{"compound": "monoclinic Th₂SnHBr₂F₃", "space_group": "#11", "method": "ML-r2SCAN+rVV10", "plasma frequency [eV]": 1.6}
{"compound": "Hf3Ni2Cu9", "space_group": "Immm", "method": "ML-DFT-r2SCAN", "plasma frequency [eV]": 3.7}